Learned estimates of DFT results for materials that may not exist (not calculations):

We ran ML-r²SCAN on Sr<sub>3</sub>Mg<sub>2</sub>ZnNiPt (R3m, no. 160) and found that its formation energy per atom including spin-orbit coupling is -0.30 eV atom⁻¹.